Properties predicted by machine learning for materials that may not exist:

With ML-DFT-r2SCAN, we obtain for TmMg6Ga6 [Pmma] a mean sound speed of 2.66 km/s.
With ML-r2SCAN+rVV10, we obtain for InHfSbS5 [P3m1] a mean sound speed of 2.11 km/s.
Calculations on BaCa(O2)2 [I-4m2] with ML-DFT-r2SCAN yield a mean sound speed of 3.10 km/s.
With ML-DFT-r2SCAN, we obtain for Ba4Cu3 [I-43d] a mean sound speed of 1.43 km/s.
With ML-r2SCAN+rVV10, we obtain for C8H40N4O16Sn4 [P21/c] a mean sound speed of 2.28 km/s.
With ML-DFT-r2SCAN, we obtain for Zn2Ga6Fe2Ru7 [P4/nmm] a mean sound speed of 3.37 km/s.
Calculations on CaRuGa2 [Pnma] with ML-DFT-r2SCAN yield a mean sound speed of 2.84 km/s.
Calculations on NbCr3CuP6Au2O26 [P1] with ML-r2SCAN+U yield a mean sound speed of 3.53 km/s.
With ML-DFT-r2SCAN, we obtain for Lu3Ge5AuF2 [P21/c] a mean sound speed of 2.47 km/s.
Calculations on MgNb3S6 [P6322] with ML-DFT-r2SCAN yield a mean sound speed of 3.82 km/s.
With ML-DFT-r2SCAN, we obtain for Ca10NiIn3 [P63/mmc] a mean sound speed of 2.63 km/s.
With ML-DFT-r2SCAN, we obtain for CaPdGa6 [P4/mmm] a mean sound speed of 2.26 km/s.
With ML-DFT-r2SCAN, we obtain for Ca2Fe7 [P-31c] a mean sound speed of 3.05 km/s.
Calculations on CH3N2ORb [Pbca] with ML-DFT-r2SCAN yield a mean sound speed of 2.34 km/s.
Calculations on hafnium nickel tin (HfNiSn) [F-43m] with ML-DFT-r2SCAN yield a mean sound speed of 3.18 km/s.
Calculations on NbV5SnO14 [Cm] with ML-r2SCAN+U yield a mean sound speed of 4.18 km/s.